Machine-learning estimates, not calculations

SrCl₂(111) [Fm3̄m] with a GeS(100) [Pnma] overlayer by surrogate r²SCAN+rVV10 => work of separation 0.26 J/m²
TiO₂(101) [I4₁/amd] with a K₂O(110) [Fm3̄m] overlayer by surrogate r²SCAN+rVV10 => work of separation 1.08 J/m²
Sr(111) on a Mo₅Si₃(101) substrate by surrogate r²SCAN+rVV10 (remark: this method has passed no lab check, and failed one on pairs that react) => work of separation 2.2 J/m²
ZrO₂(111̄) [P2₁/c] with a MgAg(100) [Pm3̄m] overlayer by surrogate r²SCAN+rVV10 (remark: this method failed a lab check: work of separation) => work of separation 1.24 J/m²
ThSe₂(101) [Pnma] with a Ni₃Si(111) [Pm3̄m] overlayer by surrogate r²SCAN+rVV10 (remark: this method failed a lab check: work of separation) => work of separation 1.69 J/m²
Fm-3m GdSb(100) on P4/mmm BaNb7O9(001) by surrogate r²SCAN+rVV10 => work of separation 1.76 J/m²
Pm-3m ZrIr3(111) on P63/mmc MoSe2(0001) by surrogate r²SCAN+rVV10 (remark: this method failed a lab check: work of separation) => work of separation 1.77 J/m²
BeS(100) [F4̄3m] with a Sr₄As₂O(001) [I4/mmm] overlayer by surrogate r²SCAN+rVV10 => work of separation 1.88 J/m²
Fm-3m CoSi2(111) on P63/mmc PtSb(10-10) by surrogate r²SCAN+rVV10 => work of separation 1.83 J/m²
Ni₃C(011̄2) [R3̄c] with a TiGe₂(010) [Fddd] overlayer by surrogate r²SCAN+rVV10 => work of separation 3.58 J/m²
Ce(001) on KCl(001) (rock salt structure) by surrogate r²SCAN+rVV10 (remark: this method failed a lab check: a work of adhesion's change between two substrates) => work of separation 0.38 J/m²
MoB₂(011̄2) [R3̄m] with a WTe₂(001) [Pmn2₁] overlayer by surrogate r²SCAN+rVV10 => work of separation 1.18 J/m²
KInTe₂(100) [I4/mcm] with a Mo(111) [Im3̄m] overlayer by surrogate r²SCAN+rVV10 (remark: this method failed a lab check: work of separation) => work of separation 1.96 J/m²
AgLaOS(102) [P4/nmm] with a Pd₃Te₂(010) [Cmcm] overlayer by surrogate r²SCAN+rVV10 (remark: this method failed a lab check: work of separation) => work of separation 1.05 J/m²
Ti(0001) on Sn-ended Zr2SnC(0001) (211 MAX structure) by surrogate r²SCAN+rVV10 (remark: this method has passed no lab check, and failed one on pairs that react) => work of separation 3.66 J/m²
Li₂CeP₂(0001) [P3̄m1] with a V₂B₃(111) [Cmcm] overlayer by surrogate r²SCAN+rVV10 (remark: this method failed a lab check: work of separation) => work of separation 1.57 J/m²
Ni(111) on a MoSi₂(110) substrate by surrogate r²SCAN+rVV10 (remark: this method has passed no lab check, and failed one on pairs that react) => work of separation 4.37 J/m²
La₂SiO₅(010) [P2₁/c] with a HfPdSn(100) [F4̄3m] overlayer by surrogate r²SCAN+rVV10 => work of separation 1.2 J/m²
ZrH₂(101) [I4/mmm] with a Ti₃O(0001) [P3̄1c] overlayer by surrogate r²SCAN+rVV10 => work of separation 3.15 J/m²
Pnma Co2Si(100) on P4/mmm FePt(100) by surrogate r²SCAN+rVV10 => work of separation 5.12 J/m²
P63/mmc Ru(10-11) on Fm-3m Rb2O(110) by surrogate r²SCAN+rVV10 (remark: this method failed a lab check: work of separation) => work of separation 1.57 J/m²
Nd₂O₂S(0001) [P3̄m1] with a BiOI(001) [P4/nmm] overlayer by surrogate r²SCAN+rVV10 => work of separation 0.32 J/m²
KAlF₄(001) [P4/mbm] with a NbB(010) [Cmcm] overlayer by surrogate r²SCAN+rVV10 (remark: this method failed a lab check: work of separation) => work of separation 0.15 J/m²
Mn₂Au(001) [I4/mmm] with a Ru(0001) [P6₃/mmc] overlayer by surrogate r²SCAN+rVV10 => work of separation 4.14 J/m²
TaSb₂(001) [C2/m] with a Ti₆O(0001) [P3̄1c] overlayer by surrogate r²SCAN+rVV10 => work of separation 3.92 J/m²
P213 CoSi(110) on P4/mmm PdHg(110) by surrogate r²SCAN+rVV10 => work of separation 2.39 J/m²
Fm-3m Cu(111) on P63/mmc MnAs(10-10) by surrogate r²SCAN+rVV10 => work of separation 1.98 J/m²
CuAu(101) on a SrMoO₄(001) substrate by surrogate r²SCAN+rVV10 (remark: this method failed a lab check: a work of adhesion's change between two substrates) => work of separation 0.55 J/m²
HfO₂(100) [P4₂/nmc] with a NbN(101̄0) [P6̄m2] overlayer by surrogate r²SCAN+rVV10 (remark: this method failed a lab check: work of separation) => work of separation 1.36 J/m²
TcP₃(100) [Pnma] with a SrCaSi(100) [Pnma] overlayer by surrogate r²SCAN+rVV10 => work of separation 1.44 J/m²
BiOCl(001) [P4/nmm] with a Cu₂CdGeSe₄(001) [I4̄2m] overlayer by surrogate r²SCAN+rVV10 => work of separation 0.37 J/m²
Fm-3m PtIn2(111) on Pm-3n Nb3Sn(111) by surrogate r²SCAN+rVV10 => work of separation 2.78 J/m²